Rough figures, taken from calculations and perturbed at random.

The binding energy (positive if they attract) (W_Hf(0) + v_O(0) → W_Hf–v_O(0)) for W on Hf's site next to a vacancy of O in monoclinic HfO2 (P21/c), according to approximate HSE06, is about 0.67 eV.
What does approximate r2SCAN give for the binding energy (positive if they attract) (v_Hf(-4) + v_O(+1) → v_Hf–v_O(-3)) of a vacancy of Hf next to a vacancy of O in HfSiO4 (I41/amd) (remark: v_Hf(-4) may not be converged)? 2.97 eV.
What does approximate HSE06 give for the binding energy (positive if they attract) (Fermi level at mid-gap) of B on C's site next to a vacancy of Si in 4H-SiC (P63mc) (remark: B_C–v_Si(-1) can rearrange into a lower defect; B_C–v_Si can rearrange into a lower defect; v_Si can rearrange into a lower defect)? 0.97 eV.
Turning to a pair made of hydrogen in an interstitial position and yttrium at the aluminum position in α-aluminum(III) oxide, the approximate PBE0 binding energy (positive if they attract) (Y_Al(0) + H_i(-1) → Y_Al–H_i(-1)) amounts to about 1.0 eV.
With exchange and correlation described by approximate HSE06, the binding energy (positive if they attract) (Fermi level at the valence band's top) for a pair made of yttrium at the tin position and nitrogen at the oxygen position in alpha-tin(II) oxide (P4/nmm) (remark: N_O–Y_Sn(0) has rearranged away from the named sites) is 0.0 eV.
Next is a pair made of nitrogen at the oxygen position and nitrogen at the oxygen position in magnesium monoxide, where approximate PBE0 puts the binding energy (positive if they attract) (N_O(-1) + N_O(0) → N_O–N_O(-1)) at 0.15 eV.
Note that the approximate HSE06 binding energy (positive if they attract) (C_i(0) + O_i(0) → C_i–O_i(0)) for a pair made of oxygen in an interstitial position and a carbon self-interstitial in 4H-carborundum (P63mc) is 2.33 eV.
Method: approximate HSE06; property: binding energy (positive if they attract) (Fermi level at the valence band's top); structure: a pair made of boron at the silicon position and boron at the silicon position in disilicon dinitride oxide (Cmc21) (remark: the host may rearrange around B_Si–B_Si(+1)); value: 1.68 eV.
Checked the approximate r2SCAN binding energy (positive if they attract) (Ge_La(-3) + N_O(-1) → Ge_La–N_O(-4)) for a pair made of nitrogen at the oxygen position and germanium at the lanthanum position in hexagonal lanthanum sesquioxide (remark: some electrons of Ge_La–N_O(-4) may be the host's own) and got about 0.43 eV.
Density functional theory with approximate PBE0 puts the binding energy (positive if they attract) (Al_Zr(0) + Al_Zr(0) → Al_Zr–Al_Zr(0)) for a pair made of aluminum at the zirconium position and aluminum at the zirconium position in hafnium zirconate (Pc, ordered alloy) (remark: the host may rearrange around Al_Zr–Al_Zr(0)) at about 1.4 eV.
Entry for a pair made of an oxygen self-interstitial and germanium at the yttrium position in cubic yttrium sesquioxide (Ia-3) (remark: Ge_Y–O_i(-1) is lower with its parts further apart): approximate HSE06 binding energy (positive if they attract) (Ge_Y(+1) + O_i(-2) → Ge_Y–O_i(-1)) = 0.49 eV.
Using approximate HSE06, we find that the binding energy (positive if they attract) (Fermi level at mid-gap) for a vacancy of Se next to a vacancy of Se in 2H-WSe2 (P63/mmc) is about 0.49 eV.
The short answer is that the approximate r2SCAN binding energy (positive if they attract) (N_O(+3) + Y_Hf(-1) → N_O–Y_Hf(+2)) for N on O's site next to Y on Hf's site in HfZrO4 (Pc, an ordered alloy) is about 0.23 eV.
What does approximate HSE06 give for the binding energy (positive if they attract) (La_Hf(-1) + Ta_Hf(+1) → La_Hf–Ta_Hf(0)) of a pair made of tantalum at the hafnium position and lanthanum at the hafnium position in m-hafnium(IV) oxide? about 0.8 eV.
The predicted binding energy (positive if they attract) (S_N(+1) + N_i(-1) → S_N–N_i(0)) for S on N's site next to interstitial N in wurtzite AlN (P63mc), using approximate r2SCAN, is 0.7 eV.
